Rough figures, taken from calculations and perturbed at random.

For the electron barrier of Fm-3m SrS (100) contacted by Im-3m Nb (100) (remark: this method failed a lab check: a barrier's change between two metals on one substrate), approximate r2SCAN+rVV10 with HSE06 band edges yields about 0.57 eV.
The approximate r2SCAN result for the transition level above valence band (+6/+5) of the La–N complex (LaZr–NO) in monoclinic ZrO2 (#14) (remark: the host may rearrange around La_Zr–N_O(+6); La_Zr–N_O(+6) may not be converged; the host may rearrange around La_Zr–N_O(+5); La_Zr–N_O(+5) may not be converged) is -0.36 eV.
Approximate r2SCAN+rVV10 with HSE06 band edges valence offset (film less substrate) for P63/mmc WS2 (0001) deposited on P-43m Cu3TaS4 (110): -0.23 eV.
For the solute-vacancy binding energy (positive if they attract) of Ti-vacancy-assisted migration of Ti-site Ag in hcp Ti (#194), approximate r2SCAN yields 0.2 eV.
At the approximate PBE0 level, the transition level above valence band (+6/+5) for a N-for-O substitution (NO) in monoclinic HfO2 (remark: the host may rearrange around N_O(+6); N_O(+6) may not be converged; N_O(+5) may not be converged) is 1.17 eV.
What does approximate HSE06 + spin-orbit coupling give for the hole barrier from the first layer into the second of the AlxGa1−xSb (x = 0.0625)/In0.25Al0.3125Ga0.4375Sb heterojunction (substrate: InAs(001))? about 0.01 eV.
Method: approximate HSE06 + spin-orbit coupling; property: electron barrier from the first layer into the second; structure: Hg0.1875Zn0.8125S0.75Te0.25/GaAs on GaAs(110) (remark: this method failed a lab check: barrier for electrons); value: about 0.2 eV.
The electron barrier for a 4H-SiC channel with an amorphous Sc0.9Al0.1O1.29N0.14 dielectric (remark: a learned potential made the glass; this method failed a lab check: barrier for electrons), according to approximate r2SCAN with hybrid band edges, is 0.9 eV.
The approximate r2SCAN activation energy of diffusion for Ta-vacancy-assisted migration of Ta-site In in bcc Ta (#229) is 4.0 eV.
For P-42m AgIn5Se8(001) on P-4m2 AlInP2(100) [zincblende (110)], we find the approximate r2SCAN+rVV10 with HSE06 band edges conduction offset (film less substrate) to be -1.0 eV.
The approximate r2SCAN result for the migration barrier (within the (0 0 1) plane) of interstitial Cu (Cu_i) diffusion in hexagonal La2O3 (#164, charge state +1) is about 0.59 eV.
The approximate HSE06 result for the binding energy (positive if they attract) (between neutral defects) of the In–Li complex (In_Ga–Li_i) in wurtzite GaN (#186) is about 0.03 eV.
If you need the segregation energy (from the interior of Ge) for the GaAs/Ge(110) heterojunction with Tl replacing an interfacial Ge atom (1.46×10¹⁴ per cm²), approximate r2SCAN gives about -0.17 eV.
The hole barrier from the lower sheet into the upper for a vertical MoTeSe/MoTe2 heterostructure of monolayers (remark: this method failed a lab check: barrier for holes), according to approximate r2SCAN+rVV10 with HSE06 band edges, is 0.69 eV.
In the case of the C–C complex (CO–CO) in monoclinic ZrO2 (remark: a level of C_O–C_O may be missing), the binding energy (positive if they attract) (C_O(+1) + C_O(+1) → C_O–C_O(+2)) from approximate r2SCAN is 6.07 eV.
Approximate HSE06 puts the conduction band offset (Si0.5Ge0.5 less Si) for the Si0.5Ge0.5/Si(111) heterointerface (remark: the alloy is an ordered stand-in) at about 0.06 eV.
In approximate HSE06, the transition level below conduction band (0/-1) associated with N on Ge's site next to a vacancy of Ge in diamond-cubic Ge (Fd-3m) is 0.09 eV.
In this work, the metastable transition level below conduction band (0/-1) for the N–Ti complex (NO–TiHf) in polar orthorhombic HfO2 (#29) at the approximate HSE06 level is 3.55 eV.
